At the ML-r²SCAN with HSE06 band edges level, a native Ti interstitial in Ba24O72Pt3SnTi20 (space group P3m1, #156) (at the chemical potential limit most favorable to the defect) (remark: further charges may be stable) shows a defect formation energy with EF halfway between the VBM and CBM of 4.2 eV.